Surrogate-model predictions

compound, space group, system, functional, remark, result
ferroelectric orthorhombic hafnium oxide, -, Ta-for-Hf substitution complexed with a Cu-for-Hf substitution (Ta(Hf)–Cu(Hf)), ML-HSE06, -, pairing energy (> 0 is attractive) for Cu(Hf)²⁻ + Ta(Hf)⁺ → (Cu(Hf)–Ta(Hf))⁻ 0.64 eV
alpha-alumina, -, Cu interstitial complexed with a Ge-for-Al substitution (Cuᵢ–Ge(Al)), ML-estimated HSE06, shallow levels aren't counted, (2−/0) charge transition level above the VBM 7.07 eV
β-gallium oxide, -, Ga monovacancy complexed with an Ag-for-Ga substitution (V(Ga)–Ag(Ga)), ML-HSE06, -, pairing energy (> 0 is attractive) for Ag(Ga)⁰ + V(Ga)⁺ → (Ag(Ga)–V(Ga))⁺ 1.4 eV
Si (silicon), -, vanadium interstitial complexed with substitutional Te, ML-HSE06, shallow levels aren't counted, (0/+) charge transition level above the VBM 1.05 eV
monoclinic ZrO2, P21/c, N on O's site next to interstitial O, ML-predicted HSE06, shallow levels aren't counted, (3−/−) charge transition level above the VBM 2.89 eV